Machine-learning estimates, not calculations

With surrogate r²SCAN, we obtain for Snᵢ migration in monoclinic zirconia [#14] (q = +2) a migration barrier of 2.4 eV.
With ML-estimated HSE06, we obtain for Agᵢ migration in ordered ferroelectric Hf₀.₅Zr₀.₅O₂ [#7] (q = 0) a migration barrier of 1.4 eV.
Calculations on Lu migration by the interstitial mechanism in SiGe [F-43m] (ordered zinc-blende, charge +1) with surrogate r²SCAN yield a migration barrier of 1.82 eV.
Calculations on In migration by the vacancy mechanism in SiC [F-43m] (3C, on Si's site, paired with a vacancy of Si, charge -2) with estimated HSE06 yield a migration barrier of 4.19 eV.
Calculations on Co migration by the interstitial mechanism in Sc2O3 [Ia-3] (bixbyite, charge +2) with ML-predicted HSE06 yield a migration barrier of 1.4 eV.
Calculations on Mnᵢ migration in β-silicon nitride [#176] (q = +1) with ML-estimated r²SCAN yield a migration barrier of 0.21 eV.
Calculations on Mnᵢ migration in wurtzite zinc oxide [#186] (q = +3) with ML-predicted r²SCAN yield a migration barrier of 0.89 eV.
With ML-predicted r²SCAN, we obtain for Taᵢ migration in β-gallium oxide [#12] (q = +4) a migration barrier of 1.55 eV.
Calculations on Fe migration by the interstitial mechanism in Al2O3 [C2/m] (θ-phase, charge 0) with surrogate HSE06 yield a migration barrier of 0.14 eV.
Calculations on Ta migration by the vacancy mechanism in ZnTe [F-43m] (zinc-blende, on Zn's site, paired with a vacancy of Zn, charge +1) with surrogate HSE06 yield a migration barrier of 1.63 eV.
Calculations on Taᵢ migration in zinc blende ZnS [#216] (q = +3) with estimated HSE06 yield a migration barrier of 1.43 eV.
With ML-r²SCAN, we obtain for Te migration by the interstitial mechanism in La2O3 [P-3m1] (hexagonal, charge +6) a migration barrier of 2.29 eV.
Calculations on Ru migration by the interstitial mechanism in InGaAs2 [P-4m2] (ordered zinc-blende, charge 0) with ML-predicted r²SCAN yield a migration barrier of 0.71 eV.
With ML-r²SCAN, we obtain for Wᵢ migration in diamond-cubic silicon [#227] (q = +1) a migration barrier of 1.76 eV.
With ML-estimated r²SCAN, we obtain for V_N-mediated Cr_N diffusion in rock salt titanium nitride [#225] a migration barrier of 3.73 eV.
Calculations on Crᵢ migration in zinc blende boron arsenide [#216] (q = 0) with surrogate r²SCAN yield a migration barrier of 2.26 eV.
With ML-estimated HSE06, we obtain for S migration by the interstitial mechanism in GeO2 [P42/mnm] (rutile, charge +2) a migration barrier of 1.41 eV.
Calculations on Feᵢ migration in monoclinic hafnium oxide [#14] (q = +3) with ML-predicted r²SCAN yield a migration barrier of 3.34 eV.
Calculations on V_Ga-mediated Hf_Ga diffusion in zinc blende gallium antimonide [#216] (q = +2) with surrogate r²SCAN yield a migration barrier of 1.82 eV.
With surrogate r²SCAN, we obtain for V_Si-mediated Se_Si diffusion in fluorite-type cobalt disilicide [#225] a migration barrier of 1.82 eV.
With surrogate HSE06, we obtain for W migration by the vacancy mechanism in AlAs [F-43m] (zinc-blende, on Al's site, paired with a vacancy of Al, charge -2) a migration barrier of 2.38 eV.
Calculations on Moᵢ migration in zinc blende cadmium telluride [#216] (q = +1) with ML-r²SCAN yield a migration barrier of 0.76 eV.
With estimated r²SCAN, we obtain for Crᵢ migration in rutile titanium dioxide [#136] (q = +6) a migration barrier of 0.91 eV.
Calculations on Snᵢ migration in zinc blende ZnSe [#216] (q = 0) with ML-estimated HSE06 yield a migration barrier of 0.72 eV.